Provenance: each value below was estimated by a machine-learned model emulating the named method, and none was calculated or measured. Some random noise has been added.

Note that the estimated HSE06 pair binding energy (energy of the isolated neutral defects minus that of the neutral pair) for P occupying one N site in the first coordination shell of substitutional Se on the N site in Si3N4 (P63/m) is 1.4 eV.
The estimated HSE06 data give the neutral-state binding energy for a pair of adjacent defects in crystalline InGaZnO4, with Ga and Zn ordered in rows comprising the Be-on-Zn substitution and an empty Zn lattice site as 0.3 eV.
The estimated HSE06 functional places the pair binding energy (neutral charge states, negative if unbound) for the Au_i defect adjacent to Ba on the Ti sublattice in tetragonal SrTiO3 at 1.9 eV.
What does estimated HSE06 give for the neutral binding energy (referenced to the two isolated neutral defects, positive if pairing is favoured) of a pair of adjacent defects in monolayer MoSe2 comprising an extra Zn atom on the monolayer and a single H atom replacing Se? about 2.02 eV.
The entry for the 1NN complex of one Na atom in an interstitial position with one Hf atom in an interstitial position in ZnTe records the estimated HSE06 pair binding strength (energy by which the neutral pair lies below its separate neutral constituents) as 0.47 eV.
Question: For the nearest-neighbour pair of a single P atom replacing O and one O atom in an interstitial position in cuprite Cu2O, what is the neutral-pair binding energy in estimated HSE06? Answer: 0.75 eV.
For Br at a site normally held by Te directly beside substitutional Au on the Zn site in ZnTe (remark: all defects neutral), the defect-defect binding energy expected from estimated HSE06 is 2.0 eV.
As for a pair of adjacent defects in monolayer MoSe2 comprising an extra Hf atom on the monolayer and substitutional Ba on the Mo site, the neutral-pair binding energy (positive when the pair is more stable than its separate neutral parts) with estimated HSE06 comes out at 1.9 eV.
According to estimated HSE06, the binding energy (cost of moving the two defects far apart, all species neutral) for one Pd atom in an interstitial position and Se at a site normally held by O side by side in rutile TiO2 equals about 0.80 eV.
Turning to substitutional Cl on the O site with Na substituting for Al as its nearest neighbour in Al2O3 (R-3c), the estimated HSE06 pair dissociation energy (energy needed to split the neutral pair into isolated neutral defects) amounts to about 6.67 eV.
The entry for the P monovacancy with the W interstitial as its nearest neighbour in zinc-blende InP records the estimated HSE06 binding energy (separated minus paired, all defects neutral) as 2.22 eV.
For rhombohedral LaAlO3 containing an interstitial Pd atom and Bi on the O sublattice as nearest neighbours, the pair stabilization energy (energy saved by combining two neutral defects into a neutral complex) at the estimated HSE06 level of theory is 3.6 eV.
The complex binding energy (sum of the two neutral formation energies minus that of the neutral pair) obtained with estimated HSE06 for the first-neighbour pair formed by the Fe interstitial and the Ru-on-Si substitution in orthorhombic Si2N2O is 5.02 eV.
According to estimated HSE06, the pair binding strength (energy by which the neutral pair lies below its separate neutral constituents) for the nearest-neighbour configuration of an extra Li atom between lattice sites and one Sr atom in place of a host Mo atom in bulk 2H-MoS2 equals 1.2 eV.
Density functional theory with estimated HSE06 puts the complex binding energy (sum of the two neutral formation energies minus that of the neutral pair) for a pair of adjacent defects in MoS2 (P63/mmc) comprising substitutional Hf on the Mo site and the Al-on-Mo substitution at 0.2 eV.
At the estimated HSE06 level, the defect-pair binding energy (all species neutral, positive for attraction) for a single P atom replacing O directly beside Au occupying one N site in Si2N2O is 1.8 eV.
